# Estimates from a network trained on simulations for known or invented materials (not first-principles results)

crystal, symmetry, theory, shear modulus μ [GPa]
C12H30IBr6NaO6, #148, ML-r²SCAN+rVV10, 5.2